# Learned estimates of DFT results (not calculations)

Task: estimate the ML-r²SCAN+rVV10 result for amorphous Sn67Te24W9 oxide (remark: a learned potential made the glass).
Answer: density 6.2 g/cm³

Q: What does ML-r²SCAN with HSE06 band edges give for Hg vacancy in Sr2HgS3 (Pnma) (remark: further charges may be stable)?
A: The transition level above valence band (0/-1) is 0.7 eV.

Q: What does ML-HSE give for the (10-10) surface of CaAs2O6 (P63/mcm) (from the bulk band edges)?
A: The ionization potential is 9.4 eV.

Task: estimate the ML-HSE result for a (1 0 0)-oriented Na3Bi2InS6 surface (C2/m) (from the bulk band edges).
Answer: ionization potential 5.5 eV

Q: What does ML-r²SCAN+rVV10 give for lanthanum dissolved at low concentration in antimony (R-3m)?
A: The heat of solution from its element is -1.3 eV.

Task: estimate the ML-r²SCAN+rVV10 on a learned potential's paths result for Cd migration by the interstitial mechanism in CdAl2GeAs4 (R-3c) (charge: 2, path: the easiest).
Answer: migration barrier 0.4 eV

Q: What does ML-r²SCAN with HSE06's shift give for amorphous SiAlOxNy (Si:Al = 93:7, O:N = 76:24) (remark: a learned potential made the glass; this method failed a lab check)?
A: The predicted Tauc gap is 5.8 eV.

Q: What does ML-r²SCAN+rVV10 give for Sr2LaSbO6 (P21/c)?
A: The predicted band gap is 4.6 eV.

Task: estimate the ML-r²SCAN result for Ac(OH)3 (P63/m).
Answer: mean electron effective mass 0.5 electron masses

Task: estimate the ML-r²SCAN result for a (1 0 0)-oriented ordered MgGe0.4Si0.6N2 surface (P41212).
Answer: ionization potential 4.7 eV

Q: What does ML-r²SCAN give for Na3Sr(CO3)(PO4) (P21)?
A: The electronic permittivity is 2.4.

Task: estimate the ML-r²SCAN+rVV10 result for Li(100)/TbMg(100) (remark: this method failed a lab check).
Answer: work of separation 1.3 J/m²

Task: estimate the ML-r²SCAN+rVV10 with HSE06 band edges result for the LaOBr(001)/CaSe(100) interface, fit 2.
Answer: valence offset (film less substrate) -2.6 eV

Task: estimate the ML-r²SCAN result for a neutral Ni vacancy (V(Ni)) in Ni3GaN3 (P63/m) (Ni-rich).
Answer: formation energy 1.1 eV

Task: estimate the ML-r²SCAN result for barium dissolved at low concentration in tin (Im-3m).
Answer: heat of solution from its element -1.2 eV

Task: estimate the ML-r²SCAN+rVV10 result for a (10-14)-oriented GaHf4S8 surface (R-3m).
Answer: work function 4.6 eV